## Rh2IrGa3 in #123
ML-r²SCAN results
bulk resistivity × electron mean free path: 16 ×10⁻¹⁶ Ω m²

## YMgCoPd in #216
ML-r²SCAN results
bulk resistivity × electron mean free path: 20 ×10⁻¹⁶ Ω m²

## Si4In3Al in P4/mmm
ML-r²SCAN results
bulk resistivity × electron mean free path: 13 ×10⁻¹⁶ Ω m²

## Bi4Al2O in #227
ML-r²SCAN results
bulk resistivity × electron mean free path: 47 ×10⁻¹⁶ Ω m²

## Sc4MnRhAu2 in #12
ML-r²SCAN results
bulk resistivity × electron mean free path: 15 ×10⁻¹⁶ Ω m²

## Sc2TiCo2 in #71
ML-r²SCAN results
bulk resistivity × electron mean free path: 16 ×10⁻¹⁶ Ω m²

## ThScPPd4 in Amm2
ML-r²SCAN results
bulk resistivity × electron mean free path: 26 ×10⁻¹⁶ Ω m²

## Nb2Ta in #12
ML-r²SCAN results
bulk resistivity × electron mean free path: 5.6 ×10⁻¹⁶ Ω m²

## CaCu5Ag2 in #139
ML-r²SCAN results
bulk resistivity × electron mean free path: 11 ×10⁻¹⁶ Ω m²

## Zr2As2Al in #12
ML-r²SCAN results
bulk resistivity × electron mean free path: 25 ×10⁻¹⁶ Ω m²

## Sr2Zn3InSi4Ni5Pt3 in #115
ML-r²SCAN results
bulk resistivity × electron mean free path: 14 ×10⁻¹⁶ Ω m²

## Sc2Zn9Fe3CuRe3 in #187
ML-r²SCAN results
bulk resistivity × electron mean free path: 25 ×10⁻¹⁶ Ω m²

## Ca2In17 in #166
ML-r²SCAN results
bulk resistivity × electron mean free path: 18 ×10⁻¹⁶ Ω m²

## Fe8NiPt2Rh2 in #225
ML-r²SCAN results
bulk resistivity × electron mean free path: 12 ×10⁻¹⁶ Ω m²

## Cr5S6 in #163
ML-r²SCAN results
bulk resistivity × electron mean free path: 38 ×10⁻¹⁶ Ω m²

## Y6SnGe2S3 in #12
ML-r²SCAN+rVV10 results
bulk resistivity × electron mean free path: 48 ×10⁻¹⁶ Ω m²

## La2YNi2 in P4/mbm
ML-r²SCAN results
bulk resistivity × electron mean free path: 18 ×10⁻¹⁶ Ω m²

## VFe6Sn in #123
ML-r²SCAN results
bulk resistivity × electron mean free path: 12 ×10⁻¹⁶ Ω m²

## Mg2Ir2P in #127
ML-r²SCAN results
bulk resistivity × electron mean free path: 14 ×10⁻¹⁶ Ω m²

## Ag3ScSb3Se8 in #166
ML-r²SCAN+rVV10 results
bulk resistivity × electron mean free path: 37 ×10⁻¹⁶ Ω m²

## SrCaZnGe in #216
ML-r²SCAN results
bulk resistivity × electron mean free path: 217 ×10⁻¹⁶ Ω m²

## Pr4Cu3Bi8 in #115
ML-r²SCAN results
bulk resistivity × electron mean free path: 22 ×10⁻¹⁶ Ω m²

## Sr3Ni4Ga7 in #12
ML-r²SCAN results
bulk resistivity × electron mean free path: 20 ×10⁻¹⁶ Ω m²

## Tm3Ta2B6 in #65
ML-r²SCAN results
bulk resistivity × electron mean free path: 20 ×10⁻¹⁶ Ω m²